HgAg2SiTe2S2 (space group #5)
functional: ML-DFT (r2SCAN)
net magnetization: 0.000 μ_B/atom

CeGa4N5 (space group Pca21)
functional: ML-DFT (r2SCAN)
net magnetization: 0.009 μ_B/atom

K2HgBeO5 (space group P21/c)
functional: ML-r²SCAN+rVV10
net magnetization: 0.000 μ_B/atom

Au3Pt (space group #123)
functional: ML-DFT (r2SCAN)
net magnetization: 0.000 μ_B/atom

ZrMg4Ru5 (space group #123)
functional: ML-DFT (r2SCAN)
net magnetization: 0.001 μ_B/atom

InGaTeSe2 (space group #9)
functional: ML-rev-vdW-DF2
net magnetization: 0.000 μ_B/atom

Ta9RhSi2 (space group #164)
functional: ML-DFT (r2SCAN)
net magnetization: 0.000 μ_B/atom

Zr2BN (space group R-3m)
functional: ML-DFT (r2SCAN)
net magnetization: 0.000 μ_B/atom